Properties predicted by machine learning for materials that may not exist:

As26Sb24Si13Te37 glass / ML-r²SCAN+D3 (remark: a learned potential made the glass) / formation energy per atom (ΔE_f) 0.06 eV per atom